Surrogate-model predictions

## Fm-3m TiC(100) on Fddd TiGe2(001)
estimated r2SCAN+rVV10 results
ideal work of separation (W_sep): 2.05 J/m2

## TaN(10-11) (P-62m) deposited on hexagonal Hf5Ge3(10-10)
estimated r2SCAN+rVV10 results
ideal work of separation (W_sep): 3.76 J/m2

## P63/mmc V2GaC(0001) on P63/mmc Na3P(10-10)
estimated r2SCAN+rVV10 results
remark: this method failed a lab check: work of separation
ideal work of separation (W_sep): 0.9 J/m2

## tetragonal Pd4Se(100) deposited on hexagonal LiNbO2(0001)
estimated r2SCAN+rVV10 results
remark: this method failed a lab check: work of separation
ideal work of separation (W_sep): 1.48 J/m2

## orthorhombic Cu2HgSiS4(010) deposited on monoclinic Nb2O5(001)
estimated r2SCAN+rVV10 results
ideal work of separation (W_sep): 0.48 J/m2

## CuAu(101)/BaO-terminated BaZrO3(001) stack
estimated r2SCAN+rVV10 results
remark: this method failed a lab check: a work of adhesion's change between two substrates
separation work: 0.78 J/m2

## TiAl(101)/quartz-type SiO2(0001) stack
estimated r2SCAN+rVV10 results
remark: this method failed a lab check: a work of adhesion's change between two substrates
separation work: 0.29 J/m2

## Ce(111)/Sc2Si2O7(110) stack
estimated r2SCAN+rVV10 results
remark: this method failed a lab check: a work of adhesion's change between two substrates
separation work: 1.3 J/m2

## Cr(110)/VSi2(0001) stack
estimated r2SCAN+rVV10 results
remark: this method has passed no lab check, and failed one on pairs that react
separation work: 4.71 J/m2

## Li(110)/WSi2(101) stack
estimated r2SCAN+rVV10 results
remark: this method has passed no lab check, and failed one on pairs that react
separation work: 2.28 J/m2

## cubic ZrIr3(111) deposited on hexagonal WC(10-10)
estimated r2SCAN+rVV10 results
ideal work of separation (W_sep): 4.95 J/m2

## tetragonal TiAl(001) deposited on hexagonal Sc5Ge3(0001)
estimated r2SCAN+rVV10 results
ideal work of separation (W_sep): 3.12 J/m2

## hexagonal Ru2B3(10-10) deposited on tetragonal Pt2Si(112)
estimated r2SCAN+rVV10 results
ideal work of separation (W_sep): 3.75 J/m2

## cubic Nb3Pt(110) deposited on orthorhombic BaCO3(101)
estimated r2SCAN+rVV10 results
remark: this method failed a lab check: work of separation
ideal work of separation (W_sep): 1.11 J/m2

## cubic Al(110) deposited on tetragonal CdSiAs2(110)
estimated r2SCAN+rVV10 results
remark: this method failed a lab check: work of separation
ideal work of separation (W_sep): 1.05 J/m2

## cubic SrTiO3(100) deposited on monoclinic ZrSe3(001)
estimated r2SCAN+rVV10 results
ideal work of separation (W_sep): 0.48 J/m2

## orthorhombic Bi2Al4O9(010) deposited on cubic GaAs(110)
estimated r2SCAN+rVV10 results
ideal work of separation (W_sep): 0.5 J/m2

## P-3m1 PtSe2(0001) on Pm-3m ScPd3(111)
estimated r2SCAN+rVV10 results
ideal work of separation (W_sep): 1.62 J/m2

## hexagonal Hf2S(0001) deposited on rhombohedral RbTbS2(10-14)
estimated r2SCAN+rVV10 results
remark: this method failed a lab check: work of separation
ideal work of separation (W_sep): 1.84 J/m2

## cubic PbF2(111) deposited on cubic MnS(100)
estimated r2SCAN+rVV10 results
ideal work of separation (W_sep): 0.85 J/m2

## Rh(111)/YSi(111) stack
estimated r2SCAN+rVV10 results
remark: this method has passed no lab check, and failed one on pairs that react
separation work: 3.92 J/m2

## hexagonal Ni3N(0001) deposited on cubic Si(111)
estimated r2SCAN+rVV10 results
remark: this method failed a lab check: work of separation
ideal work of separation (W_sep): 3.93 J/m2

## orthorhombic TiB(001) deposited on cubic ScPt(110)
estimated r2SCAN+rVV10 results
ideal work of separation (W_sep): 3.27 J/m2

## orthorhombic Cr3C2(001) deposited on hexagonal CuAlO2(10-10)
estimated r2SCAN+rVV10 results
remark: this method failed a lab check: work of separation
ideal work of separation (W_sep): 1.61 J/m2

## P42/mnm Ti2N(110) on Im-3m Nb(110)
estimated r2SCAN+rVV10 results
ideal work of separation (W_sep): 3.8 J/m2

## monoclinic TaSe3(001) deposited on orthorhombic ScAlO3(100)
estimated r2SCAN+rVV10 results
remark: this method failed a lab check: work of separation
ideal work of separation (W_sep): 0.63 J/m2

## I41/a CaZnF4(101) on P-3m1 Pr2O2S(01-11)
estimated r2SCAN+rVV10 results
ideal work of separation (W_sep): 1.11 J/m2

## cubic ZrRu(100) deposited on trigonal SrMg2Sb2(10-11)
estimated r2SCAN+rVV10 results
remark: this method failed a lab check: work of separation
ideal work of separation (W_sep): 2.11 J/m2

## cubic CoSi2(110) deposited on orthorhombic GdAlO3(100)
estimated r2SCAN+rVV10 results
remark: this method failed a lab check: work of separation
ideal work of separation (W_sep): 1.73 J/m2

## rhombohedral Bi4Se3(0001) deposited on cubic TiN(100)
estimated r2SCAN+rVV10 results
ideal work of separation (W_sep): 0.65 J/m2

## hexagonal Nb3S4(11-20) deposited on tetragonal TaMoN(001)
estimated r2SCAN+rVV10 results
ideal work of separation (W_sep): 1 J/m2

## Ta(110)/TaN-terminated ε-TaN-type TaN(11−21) stack
estimated r2SCAN+rVV10 results
remark: this method has passed no lab check, and failed one on pairs that react
separation work: 4.29 J/m2